Estimated by a model fitted to DFT

cubic HfO₂(110) with a Tm₂O₃(110) overlayer by ML-estimated r2SCAN+rVV10 → work of separation (WoS) 3.1 J/m2
Pm-3m YAg(110) on Fd-3m YRh2(100) by ML-estimated r2SCAN+rVV10 → work of separation (WoS) 3.2 J/m2
Sn(100) with a CoGe(100) overlayer by ML-estimated r2SCAN+rVV10 → work of separation (WoS) 1.9 J/m2
Sc₃InN(111) with a LaPt₂(111) overlayer by ML-estimated r2SCAN+rVV10 → work of separation (WoS) 2.9 J/m2
PbSe(110) with a Nb₅Se₄(100) overlayer by ML-estimated r2SCAN+rVV10 (remark: this method failed a lab check: work of separation) → work of separation (WoS) 0.4 J/m2
SrMg(100) with a NbAu₂(101̄1) overlayer by ML-estimated r2SCAN+rVV10 → work of separation (WoS) 2.6 J/m2
Ag₃PS₄(100) with an Ag₂BaGeS₄(001) overlayer by ML-estimated r2SCAN+rVV10 → work of separation (WoS) 0.7 J/m2
SrGa₄(101) with a NbSb₂(201̄) overlayer by ML-estimated r2SCAN+rVV10 → work of separation (WoS) 1.4 J/m2